ML-r²SCAN+rVV10 predicts that In2Te2Se (Imm2) has a bulk modulus B of 24.4 GPa.

ML-r²SCAN with HSE06 band edges gives a ScNi2Ga/zinc oxide (0001) Schottky contact (remark: this method failed a lab check) an electron injection barrier of -0.81 eV.

ML-r2SCAN meta-GGA gives amorphous 63CaO–17.8In2O3–13.7La2O3–5.5Ga2O3 (mol%) (remark: a learned potential made the glass) a static dielectric constant of 16.4.

ML-r2SCAN meta-GGA predicts that the Ca4La6IrPd39Sn10(101) surface (Pmm2, #25) has an E_surf of 1.18 J/m2.

ML-HSE06 + SOC predicts that an indium arsenide/In0.25Ga0.75As0.5Sb0.5 heterostructure, pseudomorphic on InP(001) (remark: this method failed a lab check) has a ΔE_v (InAs relative to In0.25Ga0.75As0.5Sb0.5) of -0.33 eV.

ML-r2SCAN meta-GGA predicts that gallium tungsten nitride (Ga5W2N9) (P-62m, #189) has a predicted bandgap of 0.89 eV.

ML-r2SCAN meta-GGA gives a-Ge0.74Ta0.26O1.321N0.539 (remark: a learned potential made the glass) an E_form of -1.81 eV per atom.

ML-HSE06 hybrid DFT predicts that a-Si0.46Mg0.31Ta0.23O1.247N0.372 (remark: a learned potential made the glass) has a predicted band gap E_g including band-tail states of 3.94 eV.